Surrogate-model predictions for known or invented materials (not simulated directly)

According to ML-r2SCAN+rVV10, amorphous Pb54Sc46 oxide (remark: a learned potential made the glass) has a Young's modulus E of 52.6 GPa.
According to ML-r2SCAN+rVV10, amorphous Si76Y24 oxynitride with 35% N (remark: a learned potential made the glass) has a Young's modulus E of 122 GPa.
At the ML-r2SCAN+rVV10 level, amorphous Ta65H16C10N9 at 2.464 g/cm³ (remark: a learned potential made the glass) shows a Young's modulus E of 238 GPa.
According to ML-r2SCAN+rVV10, glassy Hf0.59Zr0.33Sr0.08O1.92 (remark: a learned potential made the glass) has a Young's modulus E of 134 GPa.
According to ML-r2SCAN+rVV10, glassy zirconium lanthanum oxynitride (La/(Zr+La) = 0.35, N/(N+O) = 0.2) (remark: a learned potential made the glass) has a Young's modulus E of 111 GPa.
According to ML-r2SCAN+rVV10, glassy Sb0.49Se0.42P0.09 (remark: a learned potential made the glass) has a Young's modulus E of 23.5 GPa.
At the ML-r2SCAN meta-GGA level, melt-quenched amorphous Fe0.81Co0.15Zr0.04 (remark: a learned potential made the glass; the modulus is about 15% above a fully relaxed glass's) shows a Young's modulus E of 147 GPa.
At the ML-r2SCAN+rVV10 level, glassy calcium silicon oxynitride (Si/(Ca+Si) = 0.46, N/(N+O) = 0.65) (remark: a learned potential made the glass) shows a Young's modulus E of 110 GPa.
At the ML-r2SCAN+rVV10 level, glassy W0.37Sn0.36Ga0.17Hf0.1O2.28 (remark: a learned potential made the glass) shows a Young's modulus E of 75 GPa.
According to ML-r2SCAN+rVV10, glassy silicon-nitrogen-hydrogen (34 at.% Si, 51 at.% N and 15 at.% H, density 2.957 g/cm³) (remark: a learned potential made the glass) has a Young's modulus E of 249 GPa.
According to ML-r2SCAN+rVV10, amorphous Hf55Ti28Y17 oxide (remark: a learned potential made the glass) has a Young's modulus E of 137 GPa.
At the ML-r2SCAN+rVV10 level, amorphous Si50Mg35Hf15 oxide (remark: a learned potential made the glass) shows a Young's modulus E of 98 GPa.
According to ML-r2SCAN+rVV10, glassy silicon yttrium aluminum oxynitride (Y/(Si+Y+Al) = 0.19, Al/(Si+Y+Al) = 0.18, N/(N+O) = 0.1) (remark: a learned potential made the glass) has a Young's modulus E of 97 GPa.
According to ML-r2SCAN+rVV10, glassy Zn0.49Si0.23Ge0.18W0.1O1.61 (remark: a learned potential made the glass) has a Young's modulus E of 70 GPa.
At the ML-r2SCAN+rVV10 level, glassy silicon-nitrogen-hydrogen (43 at.% Si, 21 at.% N and 36 at.% H, density 2.031 g/cm³) (remark: a learned potential made the glass) shows a Young's modulus E of 72 GPa.
According to ML-r2SCAN+rVV10, glassy zinc barium calcium oxynitride (Ba/(Zn+Ba+Ca) = 0.22, Ca/(Zn+Ba+Ca) = 0.04, N/(N+O) = 0.23) (remark: a learned potential made the glass) has a Young's modulus E of 66 GPa.
At the ML-r2SCAN+rVV10 level, glassy B0.5Na0.26Al0.24O1.24 (remark: a learned potential made the glass) shows a Young's modulus E of 45.3 GPa.
According to ML-r2SCAN+rVV10, glassy Si0.55B0.42Na0.03O1.75 (remark: a learned potential made the glass) has a Young's modulus E of 42.7 GPa.
According to ML-r2SCAN+rVV10, glassy Al0.55Bi0.45O1.5 (remark: a learned potential made the glass) has a Young's modulus E of 79 GPa.
At the ML-r2SCAN+rVV10 level, glassy Ti0.39Se0.39Lu0.22 (remark: a learned potential made the glass) shows a Young's modulus E of 79 GPa.
According to ML-r2SCAN+rVV10, amorphous Al81Mg19 oxynitride with 67% N (remark: a learned potential made the glass) has a Young's modulus E of 196 GPa.
According to ML-r2SCAN+rVV10, glassy Te0.73Ge0.22S0.05 (remark: a learned potential made the glass) has a Young's modulus E of 19.5 GPa.
According to ML-r2SCAN+rVV10, glassy Hf0.49K0.35Zr0.16O1.48 (remark: a learned potential made the glass) has a Young's modulus E of 79 GPa.
At the ML-r2SCAN meta-GGA level, amorphous Ti70B23W7 (remark: a learned potential made the glass; the modulus is about 15% above a fully relaxed glass's) shows a Young's modulus E of 139 GPa.
At the ML-r2SCAN+rVV10 level, glassy Si0.69Hf0.16Al0.15O1.93 (remark: a learned potential made the glass) shows a Young's modulus E of 75 GPa.
According to ML-r2SCAN meta-GGA, glassy Si0.68Ni0.12B0.11Co0.09 (remark: a learned potential made the glass; the modulus is about 15% above a fully relaxed glass's) has a Young's modulus E of 115 GPa.
According to ML-r2SCAN+rVV10, glassy Ta0.51Ge0.26Mg0.18Sn0.05O2.07 (remark: a learned potential made the glass) has a Young's modulus E of 91 GPa.
According to ML-r2SCAN+rVV10, glassy Te0.75S0.14Ge0.07W0.04 (remark: a learned potential made the glass) has a Young's modulus E of 19.4 GPa.
At the ML-r2SCAN+rVV10 level, glassy Si0.64P0.19Ba0.17O1.93 (remark: a learned potential made the glass) shows a Young's modulus E of 50.3 GPa.
At the ML-r2SCAN+rVV10 level, glassy lanthanum scandium oxynitride (Sc/(La+Sc) = 0.5, N/(N+O) = 0.5) (remark: a learned potential made the glass) shows a Young's modulus E of 93 GPa.
According to ML-r2SCAN meta-GGA, amorphous Cr50B38Al12 (remark: a learned potential made the glass; the modulus is about 15% above a fully relaxed glass's) has a Young's modulus E of 213 GPa.
According to ML-r2SCAN+rVV10, glassy lanthanum aluminum oxynitride (Al/(La+Al) = 0.1, N/(N+O) = 0.5) (remark: a learned potential made the glass) has a Young's modulus E of 69 GPa.